Estimates, from a fitted model

For each compound: ML-estimated index of refraction; ML-estimated bulk modulus [GPa]; ML-estimated highest Γ-point phonon frequency [cm-1]; ML-estimated band gap energy [eV]
Li6V2S3O17 1.6 38.7 1307 3.28
CaFeNi2As3O12 1.9 113 930 2.33
(NH4)2Cd2(SeO4)3 1.7 29.3 2264 4.71
TaTlMn2O6 2.5 120 746 1.54
Rb3Nd2I9 2.0 12.9 143 3.19
Pb0.74Cd0.26Cl2 (#225) 2.1 29.3 236 4.24
NaFeVHO5 2.0 68 1687 1.92
LiLaO2 2.0 101 564 5.34
Cs2Ca2(SeO4)3 1.6 29.8 968 4.93
Cs3In1.6Sb0.4Br9 1.9 12.7 221 2.72
Ca4Zn3O7 1.9 118 602 4.55
Li2Er4Sn4SO18 1.9 138 939 4.79
Ba2GeO4 1.8 74 765 5.10
KSrF3 1.4 43.7 340 10.26
Rb3Tb3Ti2Te6O22 2.0 48.1 823 3.32
CaBr2O6 (#14) 1.7 29.2 845 5.40
PSbTe 4.4 37.1 312 0.74
Lu3Sc2Al3O12 1.9 179 824 6.10
Sr3Sc6InAgTe14 3.4 43.7 233 0.84
RbFeSi3O8 (P-1) 1.6 52 1174 3.70
KFeGe3S8 (#2) 2.3 26.5 442 2.25
CsK2Eu2CoO6 2.0 64 644 2.27
Ca0.405Cu0.336Ba0.259F1.6Cl0.4 1.6 51 554 3.45
PbS2 3.4 56 471 1.08